Approximate values from a learned model for known or invented materials

At the ML-r2SCAN level, Ti<sub>5</sub>ZrN<sub>4</sub>(31-2) (C2/m) shows a work function Φ of 3.12 eV.